{"formula": "Sr3Al8", "sg": "Immm, #71", "xc": "ML-r²SCAN", "bulk elastic modulus [GPa]": 48.6}
{"formula": "PrSiP3", "sg": "Pna21, #33", "case": "(110) face, from the bulk band edges", "xc": "ML-HSE06", "remark": "4f levels left out", "valence band maximum below the vacuum level [eV]": 4.88}
{"formula": "Ag2GeTe2Se", "sg": "Cmc21, #36", "xc": "ML-r2SCAN+rVV10, without spin-orbit coupling, averaged at 300 K, over all directions", "average effective mass of holes [m_0]": 0.70}
{"formula": "Ga7P7Na3Cl3", "sg": "Pmn21", "xc": "ML-HSE06", "predicted E_gap [eV]": 2.12}
{"formula": "CdS0.1875Se0.8125/In0.25Al0.5Ga0.25Sb heterojunction, coherently strained to (110)-oriented In0.0625Ga0.9375Sb", "xc": "ML-HSE06 + spin-orbit coupling", "remark": "this method failed a lab check", "valence band lineup (first layer measured from the second layer) [eV]": -1.48}
{"formula": "SrMn2O4", "sg": "Pbcm, #57", "xc": "ML-r2SCAN+U, with HSE06's ε∞", "static relative permittivity": 12.8}
{"formula": "GaSb/Al0.3125Ga0.6875Sb heterojunction, coherently strained to (001)-oriented AlAs0.8125Sb0.1875", "xc": "ML-HSE06 + spin-orbit coupling", "remark": "this method failed a lab check", "conduction band lineup (second layer measured from the first layer) [eV]": -0.04}
{"formula": "SnO2(110) covered by K(110)", "xc": "ML-r2SCAN+rVV10", "remark": "this method failed a lab check", "work of interfacial separation per unit area [J m⁻²]": 1.50}
{"formula": "rhombohedral Sb(0001) on rhombohedral Ba2PCl(0001)", "xc": "ML-r2SCAN+rVV10", "remark": "this method failed a lab check", "interface separation energy [J m⁻²]": 0.22}
{"formula": "Sm2Pd5Cu5", "sg": "Cmmm, #65", "xc": "ML-r²SCAN", "shear modulus G [GPa]": 53}
{"formula": "SiGe(001)/Sc2Pt interface", "xc": "ML-r2SCAN with HSE06 band edges", "remark": "this method failed a lab check", "n-type barrier height [eV]": 0.30}
{"formula": "Ca2ScZn2Cu4PSe12", "sg": "R3m", "case": "carriers: electrons", "xc": "ML-HSE06 with spin-orbit coupling where it matters, over all directions", "effective mass of electrons [m_0]": 0.39}